crystalline Ti3Ag/amorphous ZrO2 interface, with 4.5 O/nm² at the interface by ML-r²SCAN (remark: a learned potential made the glass) → unrelaxed Wad 4.1 J/m^2
TiP3N6 (space group P21/c), interstitial N by ML-DD-RSH-CAM (remark: further charges may be stable) → transition level ε(0/-) measured from the VBM 2.5 eV
La2TiAl3 (space group P4/mmm) by ML-r²SCAN → shear modulus 36 GPa
Hf(0001) on a fluorite-structured CeO2(111) substrate by ML-r2SCAN+rVV10 with HSE06 band edges → electron injection barrier 0.6 eV
Cs2YAg4Br2F7 (space group Cm) by ML-r²SCAN → hole effective mass mp* 2.0 m0
Sr9Al5In3O21 (space group Ia-3) by ML-r²SCAN → optical dielectric constant calculated with r2SCAN 3.3
CdZn2BeS4 (space group I-42m), H(i) by an ML model of the study of a defect (r2SCAN+rVV10, against HSE06's band edges) (remark: further charges may be stable) → formation energy of the defect with the Fermi level at mid-gap, under growth conditions that favour it 2.0 eV
Sr2Pr4In2As5P2 (space group P1) by ML-r²SCAN (remark: 4f levels left out) → estimated electronic band gap 0.0 eV
Ba3Yb4O9 (space group R3), (0001) surface by ML-r²SCAN → surface energy per unit area 1.0 J/m^2
Sr12La15Bi2N12O11 (space group I4/mmm) by ML-r2SCAN+rVV10 → formation energy -2.1 eV/atom
MgTiO3 (space group R-3), Mg migration by the vacancy mechanism, charge: 2, path: the easiest by ML-HSE06 on a learned potential's paths → migration barrier Em 1.2 eV
amorphous Sn0.11Ge0.61S0.28 by ML-r2SCAN with HSE06's shift (remark: a learned potential made the glass; this method failed a lab check) → estimated Tauc-plot optical bandgap 0.5 eV